Surrogate-model predictions for materials that may not exist (not simulated directly):

ML-r2SCAN gives CuPd3Se6 (R3, #146) an intraband plasma frequency of 2.85 eV. ML-r2SCAN gives Ba2Zn3Al (Fmmm, #69) a formation energy from the elements of -0.20 eV atom⁻¹. ML-r2SCAN predicts that the Ni impurity in Rh at T = 900 K has a ΔG_seg at grain boundaries of -0.21 eV. ML-r2SCAN predicts that Sc and Ti on each other's sites in Ra5ScTi4O15 (Cm) (charge: 0) has an energy cost of swapping two nearby atoms of -0.28 eV. ML-r2SCAN+rVV10 gives Si0.68Zr0.32O1.333N0.444 glass (remark: a learned potential made the glass) a Young's modulus of 109 GPa. ML-r2SCAN gives an isolated Ca impurity in bcc elemental lithium a solution enthalpy referenced to the pure solute element of 0.62 eV. ML-r2SCAN+rVV10 predicts that an Ir(110) contact to single-layer h-BN has an unrelaxed work of adhesion of 1.02 J/m2. ML-r2SCAN gives a (10-14) slab of MgScS2 (R-3m, #166) a work function Φ of 2.62 eV. ML-r2SCAN gives K3Sc3US8 (R-3m) (at 300 K) a kL (no isotope scattering) of 2.67 W/(m K). an ML model of a learned potential gives amorphous Ge93Ta7 oxide a mass density (ρ) of 3.43 g cm⁻³. ML-DD-RSH-CAM gives the point defect Li_Hg in HgGa4As4Se (R3m, #160) (remark: further charges may be stable) a (0/-1) thermodynamic transition level above the valence band edge of 0.00 eV. ML-r2SCAN+U gives Zn2NiHg6F18 (P-3) a formation energy from the elements of -1.94 eV atom⁻¹.